Surrogate-model predictions

Q: What does ML-predicted r2SCAN+rVV10 give for Cmcm ZrSi(010) on I-4m2 KGa3(112) (remark: this method failed a lab check: work of separation)?
A: The W$_{sep}$ is 1.73 J m⁻².

Task: estimate the ML-predicted r2SCAN+rVV10 result for the gallium nitride (11−20)/Cu$_{3}$Au(111) interface (remark: this method failed its lab check).
Answer: W$_{sep}$ 1.61 J m⁻²

Task: estimate the ML-predicted r2SCAN+rVV10 result for hexagonal ThNi$_{2}$(10-10) deposited on tetragonal Ba$_{2}$Nb$_{5}$O$_{9}$(001).
Answer: W$_{sep}$ 1.82 J m⁻²

Q: What does ML-predicted r2SCAN+rVV10 give for hexagonal CoSn(0001) deposited on rhombohedral alumina(01-12) (remark: this method failed a lab check: work of separation)?
A: The W$_{sep}$ is 1.48 J m⁻².

Q: What does ML-predicted r2SCAN+rVV10 give for cubic Nb$_{3}$Te(100) deposited on cubic HfMo$_{2}$(100)?
A: The W$_{sep}$ is 5.24 J m⁻².

Task: estimate the ML-predicted r2SCAN+rVV10 result for P-3m1 HfTe2(0001) on I4/mmm Mn2Au(001).
Answer: W$_{sep}$ 1.17 J m⁻²

Task: estimate the ML-predicted r2SCAN+rVV10 result for Pbcn W2C(101) on I4/mmm Y2BiO2(101).
Answer: W$_{sep}$ 2.65 J m⁻²

Task: estimate the ML-predicted r2SCAN+rVV10 result for orthorhombic Sr$_{2}$PdO$_{3}$(001) deposited on trigonal praseodymium(III) oxide (0001).
Answer: W$_{sep}$ 1.16 J m⁻²

Task: estimate the ML-predicted r2SCAN+rVV10 result for Pm-3m HoHg(110) on I4/mcm Nb5Si3(110).
Answer: W$_{sep}$ 3.01 J m⁻²

Q: What does ML-predicted r2SCAN+rVV10 give for cubic titanium nitride (100) deposited on tetragonal cadmium tin arsenide (100) (remark: this method failed a lab check: work of separation)?
A: The W$_{sep}$ is 0.6 J m⁻².

Task: estimate the ML-predicted r2SCAN+rVV10 result for tetragonal titanium aluminide (001) deposited on tetragonal Cu$_{2}$ZnSiTe$_{4}$(001) (remark: this method failed a lab check: work of separation).
Answer: W$_{sep}$ 2.94 J m⁻²

Task: estimate the ML-predicted r2SCAN+rVV10 result for cubic niobium-germanium(100) deposited on titanium disilicide (010) [Cmcm].
Answer: W$_{sep}$ 4.01 J m⁻²